ML-r2SCAN+rVV10 with HSE06 band edges predicts that P42/nmc HfO2(001) on Pnma Sb2S3(100) has a valence-band offset (film minus the substrate) of -2.64 eV. ML-r2SCAN+rVV10 with HSE06 band edges gives a film of I-42m Zr3GeO8 (001) on F-43m GaAs (111)B, fit 2 a valence-band offset (film minus the substrate) of -4.10 eV.